Estimates from a network trained on simulations for real and hypothetical materials.

With ML-r2SCAN+rVV10, we obtain for Hf22 N27 Se1 Sr6 (I4mm) an E_form of -1.9 eV atom⁻¹.